Provenance: each value below was estimated by a machine-learned model emulating the named method, and none was calculated or measured. Some random noise has been added.

When Re substituting for Si and the Zr_Ge substitutional defect on neighbouring sites in SiGe, ordered as zinc blende (the real alloy is random) is treated with estimated HSE06, the pair dissociation energy (energy needed to split the neutral pair into isolated neutral defects) is 2.6 eV.
For a monovacancy with one C and one Te substituted in its first shell in silicon, estimated HSE06 gives the total binding energy (neutral cluster relative to all its separate neutral parts, positive if bound) as 3.6 eV.
We consider a pair of adjacent defects in germanium comprising one Pd atom in an interstitial position and an interstitial Co atom, for which the estimated HSE06 neutral-pair binding energy (positive when the pair is more stable than its separate neutral parts) is about 0.9 eV.
The table lists the estimated HSE06 binding energy (drop in energy from two distant neutral defects to one neutral pair) for In at a site normally held by Ge and interstitial W in adjacent positions in the Ge (Fd-3m) lattice as about 1.3 eV.
The estimated HSE06 number for the interstitial trapping energy (energy before capture minus energy after, neutral charge states throughout) of Si (Fd-3m) containing one Ta atom in an interstitial position attached to the Ge4V cluster is 2.6 eV.
For an interstitial Ru atom attached to the vacancy-dopant cluster MgV in Ge, the interstitial binding energy (relative to the existing neutral cluster and a distant neutral interstitial, positive if bound) at the estimated HSE06 level of theory is 2.7 eV.
We consider one Fe atom in an interstitial position added to the As3V complex in silicon (remark: all defects neutral), for which the estimated HSE06 interstitial trapping energy is 2.8 eV.
Turning to silicon containing substitutional Ta on the Si site and a single C interstitial as nearest neighbours, the estimated HSE06 neutral-state binding energy amounts to 2.7 eV.
The estimated HSE06 number for the neutral-pair binding energy of one Pt atom in place of a host Ge atom in the first coordination shell of Sn at a site normally held by Ge in Ge (Fd-3m) is 0.07 eV.
The vacancy-dopant cluster binding energy (amount by which the neutral cluster lies below all its isolated neutral parts) that estimated HSE06 assigns to a complex of one vacancy and one Ga and three Sn on adjoining lattice sites in silicon is about 3.9 eV.
The value we adopt for the estimated HSE06 attachment energy (one extra neutral interstitial joining a neutral cluster, positive if bound) of the complex formed when an interstitial N atom joins the vacancy-centred PV cluster in germanium is 4.0 eV.
In the case of interstitial Pt and Cd on the Ge sublattice side by side in Ge (Fd-3m), the defect binding energy (pair and separate parts all uncharged, positive means bound) from estimated HSE06 is 1.65 eV.
For the pair binding energy (neutral charge states, negative if unbound) for the Pd_i defect immediately neighbouring a single Cr atom replacing Ge in SiGe (F-43m), the estimated HSE06 value is about 1.6 eV.
Estimated HSE06 neutral binding energy (referenced to the two isolated neutral defects, positive if pairing is favoured) for the nearest-neighbour configuration of the N-on-Ge substitution and the Zr_i defect in SiGe, ordered as zinc blende (the real alloy is random): 2.4 eV.
